These calculated values have been blurred a little, so none is exact

We ran approximate HSE06 on a single Mg atom replacing Si in the first coordination shell of the N-on-O substitution in α-quartz SiO2 (P3221) (remark: Mg_Si–N_O can rearrange into a lower defect) and found that its transition level below conduction band (+2/+1) is 5.65 eV. When a single F atom replacing C and Mg substituting for Si side by side in 4H-SiC (P63mc) is calculated with approximate HSE06 (remark: at or just beyond a band edge in HSE06), the ε(+2/+1) referenced to the valence band edge is -0.3 eV. We ran approximate HSE06 on the W_Hf-V_Hf complex in HfZrO4 (Pc) (an ordered alloy) (remark: W_Hf–v_Hf(-5) may not be converged; some electrons of W_Hf–v_Hf(-7) may be the host's own; W_Hf–v_Hf(-7) may not be converged; W_Hf–v_Hf can rearrange into a lower defect; a level of W_Hf–v_Hf may be missing) and found that its -5/-7 charge-state transition energy above the VBM is 5.41 eV. We ran approximate HSE06 on nitrogen in place of one oxygen atom paired with tantalum replacing a hafnium atom in polar orthorhombic HfO2 and found that its binding energy (positive if they attract) (N_O(-1) + Ta_Hf(+1) → N_O–Ta_Hf(0)) is 0.75 eV.